Rough figures, taken from calculations and perturbed at random.

The approximate r²SCAN with HSE06 band edges number for the p-type SBH of an Ir/diamond (001) Schottky junction (remark: this method failed its lab check) is about 0.7 eV.
With exchange and correlation described by approximate r2SCAN, the bulk-to-interface segregation energy ΔE_seg (GaN bulk reference) for interfacial Cd occupying Al or Ga lattice sites in the Al0.25Ga0.75N/GaN(0001) heterostructure (2.85 × 10¹⁴ atoms per square centimeter) is about 0.06 eV.
Modelling Y on La's site next to Zr on La's site in hexagonal La2O3 (P-3m1) (remark: a level of Zr_La(0) may be missing) with approximate HSE06, one finds that the binding energy of the complex (neutral defects, positive if bound) is 0.2 eV.
Evaluating the VBO (first layer − the second layer) for the In0.1875Al0.6875Ga0.125N/Al0.25Ga0.75N interface, pseudomorphic on GaN(10−10) (remark: this method failed a lab check: barrier for holes) with approximate HSE06 + spin-orbit coupling gives about -0.37 eV.
System: the N-Ca pair (N_O–Ca_Zr) in monoclinic O2Zr (remark: the host may rearrange around Ca_Zr–N_O(0); Ca_Zr–N_O(-1) has rearranged away from the named sites; the host may rearrange around Ca_Zr–N_O(-1)); functional: approximate r2SCAN; acceptor ionization energy (−/0): about 1.69 eV.
Approximate r2SCAN | the sodium interstitial defect at the interface formed by Si0.75Ge0.25 on the (001) face of silicon (0.84 × 10¹⁴ atoms per square centimeter) (remark: the alloy is an ordered stand-in) | solute segregation energy ΔE_seg referenced to a bulk-like site in Si | -0.18 eV
The approximate r2SCAN number for the solute partitioning energy from germanium into GaAs of the sodium interstitial defect at the interface formed by GaAs on the (110) face of germanium (1.46 × 10¹⁴ atoms per square centimeter) is about -0.05 eV.
Going by approximate r2SCAN, the solute segregation energy at the strongest trapping site for the Be impurity in Ir at T = 900 K should be -1.40 eV.
With exchange and correlation described by approximate r²SCAN with HSE06 band edges, the n-type SBH for a CoPt/4H-SiC (000-1) Schottky junction (remark: this method failed its lab check) is about 1.25 eV.
The table lists the approximate r2SCAN bulk-to-interface segregation energy ΔE_seg (In0.5Ga0.5As bulk reference) for In0.5Ga0.5As on InP(001) with Cu incorporated interstitially at the interface (0.72 × 10¹⁴ atoms per square centimeter) as -0.01 eV.
Using approximate HSE06, we find that the binding energy of the complex (neutral defects, positive if bound) for the Sn-Sn pair (Sn_Ga–Sn_Ga) in zinc-blende AsGa (F-43m) is about -0.4 eV.
The approximate r2SCAN result for the solute segregation energy at the strongest trapping site of Zn in Cu at 650 K is -0.31 eV.
Approximate r2SCAN puts the activation barrier for migration along the (0 1 0) plane (upper bound) for diffusion of interstitial Be in HfO4Zr (Pc, ordered ferroelectric, q=+2) at about 0.9 eV.
